Please note that all values here are machine-learned estimates of the indicated method's results, not actual calculations or measurements. Some random noise has been added.

The ML-estimated HSE06 number for the neutral-pair binding energy of an extra Sc atom between lattice sites adjacent to Bi occupying one O site in MgO is 7.1 eV.
The short answer is that the ML-estimated HSE06 pair binding energy for the nearest-neighbour pair of one Ag atom adsorbed on the sheet and one Cr atom in place of a host W atom in monolayer WSe2 (remark: all defects neutral) is about 1.8 eV.
Estimated neutral-pair binding energy (positive when the pair is more stable than its separate neutral parts) for C substituting for La and N at an interstitial site on neighbouring sites in LaAlO3 (R-3c) (ML-estimated HSE06): 6.1 eV.
For interstitial Li adjacent to the Mn interstitial in β-Ga2O3 (remark: all defects neutral), we find the ML-estimated HSE06 binding energy to be about 1.1 eV.
The ML-estimated HSE06 value of the pair binding energy (neutral charge states, negative if unbound) for Cl occupying one O site and Ba substituting for Sn in adjacent positions in the SnO lattice is about 1.26 eV.
Density functional theory with ML-estimated HSE06 puts the binding energy (separated minus paired, all defects neutral) for Zr on the Ti sublattice and In at a site normally held by Ti in adjacent positions in the rutile TiO2 lattice at about 0.3 eV.
Estimated defect-defect binding energy for a single Pd atom replacing Mo and the F adatom on neighbouring sites in monolayer MoSe2 (remark: all defects neutral) (ML-estimated HSE06): about 1.91 eV.
In this work, the association energy (energy released on pairing, with all species neutral) for Ga at a site normally held by C adjacent to a single Cu atom replacing C in C (Fd-3m) at the ML-estimated HSE06 level is 1.5 eV.
